compound	symmetry	system	theory	remark	result
amorphous Sb75Te17Se8	-	-	ML-r²SCAN+rVV10	a learned potential made the glass	mean coordination 3
Cs2 Li2 Np1 S4	C2/m	300 K	ML-r²SCAN+rVV10	-	isochoric heat capacity 1.5 MJ/(m³ K)
In0.5Al0.4375Ga0.0625As/GaAs on InP(110)	-	-	ML-HSE06+SOC	-	predicted first layer's gap 1.3 eV
Sc2NiZnSb2	Pm	-	ML-r²SCAN shifted to the HSE06 gap	-	refractive index at 589 nm 4.7
NaTlF4	Pnma	-	ML-DFT-r2SCAN	-	bulk over shear modulus 2.4
Cs1 F6 K1 Pd1	Cm	-	ML-DFT-r2SCAN	-	hole density of states mass 18 m_e
Au1 Hf1 Ir1 Zr1	F-43m	-	ML-DFT-r2SCAN	-	formation energy with spin-orbit coupling -0.7 eV/atom
Eu1 F3 Fr1	Pm-3m	-	ML-DFT-r2SCAN	-	reflectance (450 nm) 7 %
LiAg2Al	Fm-3m	-	ML-DFT-r2SCAN	-	interband ε2 (3 eV) 4.6
Ag2 As3 Ni1 Ti1 Zr2	Pnma	-	ML-DFT-r2SCAN	-	density 7.8 g/cm³
Ag5 Mg1 Sc6	Immm	-	ML-DFT-r2SCAN	-	resistivity times mean free path along worst axis 16 ×10⁻¹⁶ Ω m²
Cs1 Ga1 S7 Zn5	Pmn21	point defect Zn_{S}, defect formation energy minimized over growth conditions	ML-r²SCAN with HSE06 band edges	further charges may be stable	formation energy with Fermi level at valence band top (charge +2) -0.7 eV
Mg1 O9 P4	P4/n	-	ML-r²SCAN+U	-	gap slope with pressure 18 meV/GPa
Al7 Fe4 Ga1 Sn2	Pnma	-	ML-DFT-r2SCAN	-	permittivity at 633 nm (ε1) 9
Co3 In1 Zn2	Cmmm	-	ML-DFT-r2SCAN	-	volume 13 Å³ per atom
Ga3Mo	P4/mmm	-	ML-DFT-r2SCAN	-	density 7.9 g/cm³